At the ML-r2SCAN+rVV10 with HSE06 band edges level, the Cd(0001)–1L HfS2 interface (remark: this method failed a lab check) shows an electron barrier of 0.2 eV.
At the ML-r2SCAN+rVV10 level, amorphous Ge51In29Al13As7 oxide (remark: a learned potential made the glass) shows a density of 4.9 g/cm³.
At the ML model of a learned potential level, amorphous Si6As44Te28Se22 (at.%) shows a density of 4.6 g/cm³.
According to ML-r2SCAN+rVV10 with HSE06 band edges, C2/c Cu6Sn5(110) on Cmcm InBr(010) (remark: this method failed a lab check) has an electron barrier of 0.7 eV.
According to ML-r2SCAN meta-GGA, Ti12InCuSiSn2N13 in P4/nmm has a plasma energy in r2SCAN of 3.5 eV.
At the ML-r2SCAN+rVV10 level, F-43m BP(110) on Pnnm PtO2(010) (remark: this method failed a lab check) shows a work of separation of 3.6 J/m².
According to ML-r2SCAN meta-GGA, amorphous Ge28Ga22S50 (remark: a learned potential made the glass) has a static dielectric constant of 15.
At the ML-r2SCAN+rVV10 level, the AsNS2F6 (11-1) surface in C2/m shows a surface energy of 0.1 J/m².
At the ML-HSE06 hybrid DFT level, the N_O defect in GeSe2O6 in Pa-3 (remark: further charges may be stable) shows a transition level above valence band (0/-1) of 2.6 eV.
According to ML-r2SCAN+rVV10 with HSE06 band edges, BaGeO3(001) on top of SrTiO3(100) has a valence offset (film less substrate) of -1.0 eV.
According to ML-r2SCAN+rVV10 with HSE06 band edges, SnNb2O6(100) on top of InSe(0001) [P63/mmc] has a valence offset (film less substrate) of 0.1 eV.
According to an ML model of a learned potential, amorphous Ga9Ge7Te84 has a density of 5.5 g/cm³.
According to ML-r2SCAN meta-GGA, the indium–barium anti-site defect pair in InPd8Ba3 in R3m (charge: 0) has an energy to exchange two nearby atoms of 0.8 eV.
At the ML-r2SCAN meta-GGA level, Y2B5 in C2/c shows an energy of formation of -0.6 eV per atom.
At the ML model of a learned potential level, amorphous Si54Al41Ti5 oxynitride with 32% N shows a density of 2.8 g/cm³.
At the ML-HSE06 hybrid DFT level, the ScZn3N3 (0001) surface in R3m (from the bulk band edges) shows an ionization potential of 4.6 eV.
At the ML-r2SCAN+rVV10 level, the NiTe2(0001)/PtGeSe(010) interface (remark: this method failed a lab check) shows a work of separation of 0.6 J/m².
At the ML-r2SCAN meta-GGA level, the Pt5Ga3–diamond(001) interface shows an interface energy of 4.0 J/m².
At the ML-r2SCAN+rVV10 level, amorphous Al2O3–HfO2–La2O3 (30.4 mol% Al2O3, 51.9 mol% HfO2, 17.8 mol% La2O3) (remark: a learned potential made the glass) shows a formation energy of -3.6 eV/atom.
At the ML model of the study of adsorption in HSE06+D4 (starting from r2SCAN's structures) level, the (113) surface of W3VB3 in Cmcm shows an adsorption energy of CO by HSE06+D4 of -2.4 eV.
According to ML-HSE06 hybrid DFT, the Si_P defect in NaP in P212121 (remark: further charges may be stable) has a transition level above valence band (0/-1) of 0.7 eV.
At the ML-r2SCAN with hybrid band edges level, the Si–amorphous La0.7B0.3O1.5 interface (remark: a learned potential made the glass; this method failed a lab check) shows an electron barrier of 2.2 eV.
At the ML-r2SCAN meta-GGA level, Sn2Pt2Rh4B in P6322 shows a plasma frequency of 2.7 eV.
According to ML-r2SCAN meta-GGA, CuMg3 in Pmmn has a bulk modulus of 53 GPa.
According to ML-r2SCAN+rVV10 with HSE06 band edges, the Ti(10-11)–1L MoS2 interface (remark: this method failed a lab check) has an electron barrier of 1.0 eV.
At the ML-r2SCAN meta-GGA level, Hf8Ge3C3N2 in P4/mmm shows a mean linear thermal expansion at 300 K of 8 ppm/K.
According to ML-r2SCAN meta-GGA, PtLa on an amorphous Al2O3 substrate (remark: a learned potential made the glass) has a unrelaxed work of separation of 2.3 J/m².
At the ML-r2SCAN+rVV10 level, the (111) surface of Y3Bi2Te in P4/m shows a work function of 3.4 eV.
According to ML-r2SCAN+rVV10, C14H20Br2O2 in P21/c has a mean electron mass of 5 electron masses.
At the ML-r2SCAN+rVV10 level, the Al5C3N(0001)/NaMgAs(001) interface, lattice match 2 (remark: this method failed a lab check) shows a work of separation of 0.5 J/m².
At the ML-r2SCAN+rVV10 with HSE06 band edges level, Ba(110) on YF3(111) (β-YF3 structure) shows an electron barrier of 2.2 eV.
According to ML-r2SCAN meta-GGA, CaB2H8 in I-42d has a bulk modulus of 24 GPa.